{"formula": "Ga(010) in contact with LaAlO3(10−10)", "xc": "ML-r2SCAN+rVV10 with HSE06 band edges", "electron barrier [eV]": 1.7}
{"formula": "LaMgPd", "sg": "P-62m", "xc": "ML-r2SCAN", "phonon-limited resistivity at 300 K [μΩ cm]": 68}
{"formula": "rhombohedral LiRhO2(10-14)/cubic BAs(110) interface", "xc": "ML-r2SCAN+rVV10", "remark": "this method failed a lab check", "work of separation [J/m²]": 1.5}
{"formula": "PtAl2 contact on Si(111), with interfacial Ga", "xc": "ML-r2SCAN", "interface energy [J/m²]": 0.8}
{"formula": "FeNi", "sg": "Cmcm", "xc": "ML-r2SCAN, quasi-harmonic to first order", "mean linear thermal expansion at 300 K by r2SCAN [10⁻⁶/K]": 12}
{"formula": "Sc4Ni2Ru", "sg": "R-3m", "xc": "ML-r2SCAN", "shear modulus [GPa]": 46}
{"formula": "HfV/amorphous HfO2 interface", "xc": "ML-r2SCAN", "remark": "a learned potential made the glass", "unrelaxed work of separation [J/m²]": 3.9}
{"formula": "a-As4Ga14Sb13Te69", "xc": "ML-HSE06", "remark": "a learned potential made the glass", "estimated gap without tail states [eV]": 1.3}